# Approximate values from a learned model for materials that may not exist (not simulated directly)

Rh8SeS7I8 (P3m1) by ML-hybrid DFT (HSE06) => electronic permittivity 9.6